Predictions of a model fitted to DFT.

We ran ML-DFT (r2SCAN) on Sr2Zn3GeAl4 in P-4m2 and found that its absorption of a small sphere in water (700 to 1350 nm) is 5.95 μm²/μm³.

When Mg3BaO4 in Pmmm is calculated with ML-DFT (r2SCAN), the Debye temperature is 562 K.

We ran ML-DFT (r2SCAN) on Hf3CrC4 in Cmmm and found that its mean interband ε2 from 800 to 2500 nm is 24.0.

We ran ML-DFT (r2SCAN) on tetragonal Pd9Ag7Mg2Y29 in P4/mmm, tetragonal and found that its hydrostatic bulk modulus is 60 GPa.

We ran ML-r2SCAN+rVV10 shifted to the HSE06 gap on trigonal Mo2SnO8 in P-3m1, trigonal and found that its refractive index at 589 nm is 2.01.

When Sr7LaTa15ReO48 in P3 is calculated with ML-DFT (r2SCAN), the lead of parallel spins over the best other order is 0 meV per magnetic atom.

We ran ML-r2SCAN+rVV10 on triclinic SnNiLa2S6 in P-1, triclinic and found that its zero point energy is 35.4 meV/atom.

We ran ML-DFT (r2SCAN) on monoclinic Sb2ZnS4 in C2/c, monoclinic and found that its highest longitudinal phonon frequency at gamma is 363 cm-1.